- I4/mmm Cs2HgO2(001) on F-43m InP(110): ML-r2SCAN+rVV10 with HSE06 band edges valence band offset of Cs<sub>2</sub>HgO<sub>2</sub> with respect to InP 0.94 eV
- Bi2MgMnS4Cl2 (C2/m): ML-r2SCAN electron effective mass 0.46 m_0
- Na<sub>4</sub>Sc<sub>3</sub>CrO<sub>8</sub> (No. 166), scandium vacancy diffusion, ion charge: 2, path: the easiest: ML-r2SCAN+U on a learned potential's paths diffusion barrier 2.48 eV
- Nd<sub>0.5</sub>Zr<sub>0.5</sub>O<sub>1.5</sub>N<sub>0.17</sub>/InGaAs<sub>2</sub> stack: ML-r2SCAN with hybrid band edges (remark: a learned potential made the glass; this method failed a lab check; 4f levels left out) conduction band offset (Nd<sub>0.5</sub>Zr<sub>0.5</sub>O<sub>1.5</sub>N<sub>0.17</sub> relative to InGaAs<sub>2</sub>) 2.43 eV
- amorphous Fe59Ta26N6Ti9: ML-r2SCAN (remark: a learned potential made the glass) formation energy 0.01 eV per atom
- Nb in Pt at 600 K: ML-r2SCAN grain boundary segregation free energy -0.07 eV
- I-43d Y2C3(110) on P2/c YTaO4(001): ML-r2SCAN+rVV10 (remark: this method failed a lab check) ideal work of separation (W<sub>sep</sub>) 1.64 J m-2
- CdZn<sub>2</sub>Te<sub>3</sub> (No. 43): ML-r2SCAN+rVV10 estimated band gap E<sub>g</sub> 1.53 eV
- Sr<sub>2</sub>SeCl<sub>2</sub> (No. 166): ML-HSE06+D3 formation energy per atom -2.58 eV per atom
- AgGd(CO<sub>3</sub>)F<sub>2</sub> (No. 70): ML-r2SCAN estimated band gap E<sub>g</sub> 3.07 eV
- TaK<sub>2</sub>CoO<sub>2</sub> (No. 139): ML-r2SCAN and HSE06 static dielectric constant κ 11.8
- LiFe<sub>2</sub>(SO<sub>3</sub>)<sub>2</sub>(OH)·H<sub>2</sub>O (No. 2): ML-r2SCAN+U+rVV10 bulk elastic modulus 45.0 GPa
- Mg(0001) deposited on rhombohedral trifluoride-structured AlF<sub>3</sub>(10−10): ML-r2SCAN+rVV10 with HSE06 band edges electron Schottky barrier 2.28 eV
- S<sub>51</sub>Te<sub>31</sub>Al<sub>18</sub> glass: ML-r2SCAN with HSE06's shift (remark: a learned potential made the glass; this method failed a lab check) estimated Tauc optical gap 0.84 eV
- Si<sub>0.9</sub>Hf<sub>0.1</sub>O<sub>2</sub>/Ge<sub>7</sub>Sn stack: ML-r2SCAN with hybrid band edges (remark: a learned potential made the glass; this method failed a lab check) conduction band offset (Si<sub>0.9</sub>Hf<sub>0.1</sub>O<sub>2</sub> relative to Ge<sub>7</sub>Sn) 4.55 eV
- YZrTlCo<sub>2</sub> (No. 166): ML-r2SCAN formation energy per atom -0.14 eV per atom